Estimated by a model fitted to DFT

Ge(100)/Ba3In2O6(001); surrogate r2SCAN+rVV10; work per unit area to separate the interface into two free surfaces: 1.6 J/m²
P6/mmm ThIr5(10-10) on Pnma CoB(210); surrogate r2SCAN+rVV10; work per unit area to separate the interface into two free surfaces: 3.9 J/m²
R-3c GaF3(01-12) on Pcca BiGaO3(010); surrogate r2SCAN+rVV10; work per unit area to separate the interface into two free surfaces: 0.4 J/m²
PtCoO2(0001)/ZnF2(100); surrogate r2SCAN+rVV10 (remark: this method failed a lab check: work of separation); work per unit area to separate the interface into two free surfaces: 1.9 J/m²
HfIr3(110)/Ti2N(111); surrogate r2SCAN+rVV10; work per unit area to separate the interface into two free surfaces: 5.8 J/m²
P4/mmm NbIr(100) on R-3m Sr2NBr(10-14); surrogate r2SCAN+rVV10 (remark: this method failed a lab check: work of separation); work per unit area to separate the interface into two free surfaces: 2 J/m²
Bi4Se3(0001)/MgTiO3(0001); surrogate r2SCAN+rVV10 (remark: this method failed a lab check: work of separation); work per unit area to separate the interface into two free surfaces: 0.4 J/m²
Cr(110)/Bi2O2Te(103); surrogate r2SCAN+rVV10 (remark: this method failed a lab check: work of separation); work per unit area to separate the interface into two free surfaces: 2.5 J/m²
Sm(0001)/TaGe2(0001); surrogate r2SCAN+rVV10; work per unit area to separate the interface into two free surfaces: 3 J/m²
LaCuO2(01-12)/BiOCl(001); surrogate r2SCAN+rVV10; work per unit area to separate the interface into two free surfaces: 0.5 J/m²
Zn(10-10)/HfH2(112); surrogate r2SCAN+rVV10; work per unit area to separate the interface into two free surfaces: 2.1 J/m²
P63/mmc Ti2AlC(0001) on P-3m1 Pr2O2S(0001); surrogate r2SCAN+rVV10 (remark: this method failed a lab check: work of separation); work per unit area to separate the interface into two free surfaces: 2.1 J/m²